Estimates, from a fitted model

Table. ML-estimated band-gap energy [eV].
Sc₂Nb₃BiS₁₂ is 1.16
As₀.₇P₀.₃I₃ is 2.12
Pb₀.₅Hg₀.₅Br₂ is 3.32
Na₃H₂Os₀.₉₉As₀.₀₁O₆ is 1.38
Na₀.₉₅Li₀.₀₅I is 5.69
Na9KSe14P4 is 2.62
Ca2Al2Sn1.96Rh0.04O9 is 4.54
Tl4CuBr6 is 1.78
Rb₂SnIF₅ is 3.02
Ag₂Br₆GeSn is 2.40
Nd₁₀S₀.₂₅Se₁₃.₇₅O is 2.02
KNb₂.₅₅P₀.₄₅S₂O₁₂ is 3.34
Zn3Bi2SO9 is 3.09
BaZnSF is 3.14
Cr₄Ag₅Te₄S₇ is 0.44
cubic Cs₁.₉K₀.₁O [#225] is 1.83